Estimates from a network trained on simulations for real and hypothetical materials:

## WTi4Ba4N10 [P2_1/m], neutral N vacancy, nitrogen-rich environment
ML-r2SCAN results
E_form: 2.6 eV

## (311)-oriented ZrO7N2 surface [Pbcn]
ML-r²SCAN+rVV10 results
ionization potential: 8.2 eV

## a-Hf2Tm2O7/1L WSe2 stack
ML-r²SCAN with hybrid band edges results
remark: a learned potential made the glass; this method failed a lab check; 4f levels left out
CBO (Hf2Tm2O7 relative to WSe2): 2.2 eV

## CaCu2GeSe4 [I-42m], (001) surface
ML-r2SCAN results
E_surf: 0.3 J/m2